These calculated values have been blurred a little, so none is exact

m-HfO2, first-neighbour pair formed by C substituting for O and the Sn_Hf substitutional defect by approximate HSE06 → energy gain upon C_O(-2) + Sn_Hf(0) → C_O–Sn_Hf(-2) 1.22 eV